Machine-learning estimates (not calculations).

When the Si0.5Ge0.40625Sn0.09375/Si heterojunction, coherently strained to (110)-oriented Cd0.625Mg0.375S is calculated with ML-HSE06 + spin-orbit coupling (remark: this method failed a lab check), the hole barrier from the first layer into the second is 0.33 eV.
We ran ML-r2SCAN+rVV10 with HSE06 band edges on ML MoTe2 contacted by Ti2CCl2 (remark: this method failed a lab check) and found that its electron barrier is 0.96 eV.